Machine-learning estimates, not calculations

Be(0001) on top of K3Sb(0001)
functional: surrogate r2SCAN+rVV10
remark: this method failed a lab check: work of separation
interfacial work of separation: 0.75 J/m^2